Estimates, from a fitted model

# ML-estimated hardness [GPa]; ML-estimated Debye temperature [kelvin]; ML-estimated thermal conductivity [W/(m K)]; ML-estimated isotropic shear modulus [gigapascals]
nickel carbide Ni23C6, 6.2 390 24.3 73
Ti0.8Nb0.2Hf, 2.67 209 15.8 35
Co7Si3, 10.4 494 14.1 90
titanium aluminum nitride Ti0.4Al0.6N, 24.0 872 23.8 150
intermetallic Li0.95Mg0.05Pb, 0.78 151 28.2 12
copper ytterbium oxide CuYb2O4, 7.3 364 4.98 60
Ta0.99P0.01N0.927, 29.3 491 63 210
Hf3N2O, 20.8 385 23.6 140
barium strontium germanide BaSrGe [Pnma, #62], 1.49 190 0.78 15
Ag2CdGeS0.52Se3.48, 1.65 182 0.358 14
titanium carbide Ti7C3 [Pnma, #62], 10.6 586 21.1 90
intermetallic FeAlPd2, 3.25 302 43.7 49
Al0.5Ga0.5H1.92, 2.32 341 5.4 12
Er3Si4Pd4, 7.0 321 10.1 62
rubidium manganese oxide Rb2MnO2, 1.91 229 1.50 15
tantalum vanadium carbide Ta0.87V0.13C, 35.3 601 25.8 220